# Surrogate-model predictions for possibly hypothetical materials

Calculations on Ca3SrBr8 (R-3m) with ML-r2SCAN+rVV10 shifted to the HSE06 gap yield an absorption coefficient at 589 nm from direct transitions of 0.0 per μm.
With ML-r2SCAN shifted to the HSE06 gap, we obtain for Ca3Cd2P2C2N4 (P213) an absorption coefficient at 589 nm from direct transitions of 0.0 per μm.
Calculations on orthorhombic Li₂AgSbS₄ (Pmc2₁, No. 26) with ML-r2SCAN shifted to the HSE06 gap yield an absorption coefficient at 589 nm from direct transitions of 0.0 per μm.
With ML-r2SCAN shifted to the HSE06 gap, we obtain for CaMgZnWO6 (P1) an absorption coefficient at 589 nm from direct transitions of 0.0 per μm.
With ML-r2SCAN shifted to the HSE06 gap, we obtain for tetragonal Ra₂FeLaO₆ (I4/mmm, No. 139) an absorption coefficient at 589 nm from direct transitions of 2.7 per μm.
Calculations on triclinic BaH₂SiP₄O₁₄ (P-1, No. 2) with ML-r2SCAN shifted to the HSE06 gap yield an absorption coefficient at 589 nm from direct transitions of 0.0 per μm.
With ML-r2SCAN shifted to the HSE06 gap, we obtain for monoclinic RbPN₂ (C2/c, No. 15) an absorption coefficient at 589 nm from direct transitions of 0.0 per μm.
With ML-r2SCAN+rVV10 shifted to the HSE06 gap, we obtain for cubic Cs₃TeO₄F (P-43m, No. 215) an absorption coefficient at 589 nm from direct transitions of 0.0 per μm.
Calculations on rhombohedral Nd₂Th₈Np₂As₄O₂₉ (R3, No. 146) with ML-r2SCAN shifted to the HSE06 gap yield an absorption coefficient at 589 nm from direct transitions of 0.0 per μm.
Calculations on monoclinic C₂H₈AuClN₄S₂ (C2/c, No. 15) with ML-r2SCAN+rVV10 shifted to the HSE06 gap yield an absorption coefficient at 589 nm from direct transitions of 0.0 per μm.
With ML-r2SCAN+rVV10 shifted to the HSE06 gap, we obtain for Rb2MgBr4 (I4/mmm) an absorption coefficient at 589 nm from direct transitions of 0.0 per μm.
Calculations on rhombohedral Tl₃AuS₂ (R-3c, No. 167) with ML-r2SCAN+rVV10 shifted to the HSE06 gap yield an absorption coefficient at 589 nm from direct transitions of 5.7 per μm.
With ML-r2SCAN+rVV10 shifted to the HSE06 gap, we obtain for monoclinic K₁₁Rb₃V₂H₁₈ (C2/c, No. 15) an absorption coefficient at 589 nm from direct transitions of 0.0 per μm.
With ML-r2SCAN+rVV10 shifted to the HSE06 gap, we obtain for triclinic BaAg₂SnSeS₃ (P1, No. 1) an absorption coefficient at 589 nm from direct transitions of 0.3 per μm.
Calculations on orthorhombic K₂GeSe₃ (P222, No. 16) with ML-r2SCAN+rVV10 shifted to the HSE06 gap yield an absorption coefficient at 589 nm from direct transitions of 0.0 per μm.
Calculations on monoclinic SrNbF₇ (P2₁/m, No. 11) with ML-r2SCAN shifted to the HSE06 gap yield an absorption coefficient at 589 nm from direct transitions of 0.0 per μm.
Calculations on Pb7Cr7F34 (P-1) with ML-r2SCAN+U shifted to the HSE06 gap yield an absorption coefficient at 589 nm from direct transitions of 0.0 per μm.
With ML-r2SCAN shifted to the HSE06 gap + spin-orbit coupling, we obtain for monoclinic NaBiS₂ (sodium bismuth disulfide) (C2/c, No. 15) an absorption coefficient at 589 nm from direct transitions of 15.4 per μm.
Calculations on rhombohedral Ba₁₀N₅BrCl₄ (R-3m, No. 166) with ML-r2SCAN+rVV10 shifted to the HSE06 gap yield an absorption coefficient at 589 nm from direct transitions of 0.1 per μm.
With ML-r2SCAN shifted to the HSE06 gap, we obtain for monoclinic LiGaGe₂ (Cc, No. 9) an absorption coefficient at 589 nm from direct transitions of 32.5 per μm.
Calculations on orthorhombic Rb₂LiBiBr₆ (Cmm2, No. 35) with ML-r2SCAN shifted to the HSE06 gap + spin-orbit coupling yield an absorption coefficient at 589 nm from direct transitions of 0.0 per μm.
Calculations on monoclinic Sr₄Sb₂O (P2₁, No. 4) with ML-r2SCAN+rVV10 shifted to the HSE06 gap yield an absorption coefficient at 589 nm from direct transitions of 5.4 per μm.
With ML-r2SCAN+U shifted to the HSE06 gap, we obtain for trigonal Na₃IrCl₆ (P-31c, No. 163) an absorption coefficient at 589 nm from direct transitions of 0.0 per μm.
With ML-r2SCAN shifted to the HSE06 gap + spin-orbit coupling, we obtain for monoclinic LaZr₃Sn₆AtS₁₃ (P2₁, No. 4) an absorption coefficient at 589 nm from direct transitions of 9.8 per μm.
With ML-r2SCAN+rVV10 shifted to the HSE06 gap, we obtain for monoclinic NaBeInBr₄ (P2₁/m, No. 11) an absorption coefficient at 589 nm from direct transitions of 0.0 per μm.
Calculations on orthorhombic K₂Hg₂PdCl₈ (Cmmm, No. 65) with ML-r2SCAN+rVV10 shifted to the HSE06 gap yield an absorption coefficient at 589 nm from direct transitions of 0.0 per μm.
With ML-r2SCAN shifted to the HSE06 gap, we obtain for Ag2BiPaO6 (R3) an absorption coefficient at 589 nm from direct transitions of 2.7 per μm.
With ML-r2SCAN+rVV10 shifted to the HSE06 gap, we obtain for C7H8IN3O4 (Cc) an absorption coefficient at 589 nm from direct transitions of 0.0 per μm.
Calculations on cubic BaMnO₂ (Fd-3m, No. 227) with ML-r2SCAN+U shifted to the HSE06 gap yield an absorption coefficient at 589 nm from direct transitions of 0.0 per μm.
Calculations on monoclinic Tl₂SiGeO₄ (C2/c, No. 15) with ML-r2SCAN+rVV10 shifted to the HSE06 gap yield an absorption coefficient at 589 nm from direct transitions of 0.0 per μm.
With ML-r2SCAN+rVV10 shifted to the HSE06 gap, we obtain for cubic Hg₃Te₂I₂ (I2₁3, No. 199) an absorption coefficient at 589 nm from direct transitions of 0.0 per μm.
With ML-r2SCAN shifted to the HSE06 gap, we obtain for tetragonal Ba₃BN₃ (P4/mmm, No. 123) an absorption coefficient at 589 nm from direct transitions of 4.5 per μm.